* TiS₃(001)/t-HfO₂(100) junction: ML-r2SCAN+rVV10 (remark: this method failed a lab check) work of separation 0.52 J/m²